Estimated by a model fitted to DFT

With surrogate r2SCAN+rVV10, we obtain for fcc Co(100)/RbCaF$_3$(110) (remark: this method failed a lab check: work of separation) a work of separation of 0.58 J/m².

With surrogate r2SCAN+rVV10, we obtain for ScNi$_2$(111)/Zr(0001) a work of separation of 4.38 J/m².

Calculations on ScPt$_3$(100)/Pd$_{20}$Te$_7$(01$\bar{1}$2) with surrogate r2SCAN+rVV10 yield a work of separation of 3.21 J/m².

With surrogate r2SCAN+rVV10, we obtain for ZrSi(010)/Sc$_3$InN(110) a work of separation of 1.88 J/m².

Calculations on WSi$_2$(110)/Ba$_2$Bi$_2$O$_5$(10$\bar{1}$) with surrogate r2SCAN+rVV10 (remark: this method failed a lab check: work of separation) yield a work of separation of 1.35 J/m².

Calculations on Y$_2$BiO$_2$(101)/TaB$_2$(10$\bar{1}$1) with surrogate r2SCAN+rVV10 yield a work of separation of 1.36 J/m².

Calculations on ScAs(100)/MgCu$_2$(100) with surrogate r2SCAN+rVV10 yield a work of separation of 1.64 J/m².

With surrogate r2SCAN+rVV10, we obtain for P6/mmm ZrB2(11-20) on P4/mmm FePt(100) a work of separation of 4.68 J/m².